Surrogate-model predictions

TlInS2(0001)/Y3TaO7(110) interface / estimated r²SCAN+rVV10 / W_sep: 0.4 J m-2
PbF2(111)/AlSb(111)A interface / estimated r²SCAN+rVV10 / W_sep: 1.2 J m-2
YCuS2(001)/MgAl2Se4(0001) interface / estimated r²SCAN+rVV10 / W_sep: 0.3 J m-2
C2/m CuAl(11-2) on P-6m2 MoP(0001) / estimated r²SCAN+rVV10 / W_sep: 4.1 J m-2
NiGe(001)/Ni3Si(100) interface / estimated r²SCAN+rVV10 / W_sep: 3.9 J m-2
CuInS2(101)/CuGaS2(103) interface / estimated r²SCAN+rVV10 / W_sep: 1.1 J m-2
AgLaOS(102)/NdSF(001) interface / estimated r²SCAN+rVV10 / W_sep: 1.2 J m-2
P4/mbm Nb3B2(100) on P63/mmc NiSb(10-10) / estimated r²SCAN+rVV10 / W_sep: 3.1 J m-2
ZrH2(101)/ScGe2(010) interface / estimated r²SCAN+rVV10 / W_sep: 2.4 J m-2
Fm-3m TbTe(100) on Pm-3m SrMg(100) / estimated r²SCAN+rVV10 / W_sep: 1 J m-2
Bi3Se4(0001)/NbSb2(10-1) interface / estimated r²SCAN+rVV10 / W_sep: 0.3 J m-2
CrSb(10-10)/SrZnF4(101) interface / estimated r²SCAN+rVV10 (remark: this method failed a lab check: work of separation) / W_sep: 0.9 J m-2
Be(0001) on C-terminated Ti3AlC(001) / estimated r²SCAN+rVV10 (remark: this method has passed no lab check, and failed one on pairs that react) / W_sep: 3 J m-2
trigonal SiO2(10-11)/BaNiF6(10-10) interface / estimated r²SCAN+rVV10 / W_sep: 1.2 J m-2
Ni(001) on CaCO3(10−14) (calcite structure) / estimated r²SCAN+rVV10 (remark: this method failed a lab check: a work of adhesion's change between two substrates) / W_sep: 0.9 J m-2
Im-3m Nb(100) on Pm-3m ErMg(100) / estimated r²SCAN+rVV10 / W_sep: 2.9 J m-2
Nb3B2(100)/ScPt3(100) interface / estimated r²SCAN+rVV10 / W_sep: 4.7 J m-2
NiSb(10-10)/hexagonal NbN(10-11) interface / estimated r²SCAN+rVV10 / W_sep: 2.4 J m-2
NdSF(001)/ZnAs2(100) interface / estimated r²SCAN+rVV10 / W_sep: 0.6 J m-2
La(111) on Mo2C(101) (ζ-Fe2N structure) / estimated r²SCAN+rVV10 (remark: this method has passed no lab check, and failed one on pairs that react) / W_sep: 3.2 J m-2
Ta(110)/TaGe2(10-11) interface / estimated r²SCAN+rVV10 / W_sep: 4.1 J m-2
HfS2(0001)/MgF2(101) interface / estimated r²SCAN+rVV10 / W_sep: 0.2 J m-2
P-6m2 WN(10-10) on Cmc21 SrBi2Ta2O9(100) / estimated r²SCAN+rVV10 (remark: this method failed a lab check: work of separation) / W_sep: 1 J m-2
CrO2(110)/V3B4(001) interface / estimated r²SCAN+rVV10 / W_sep: 3.6 J m-2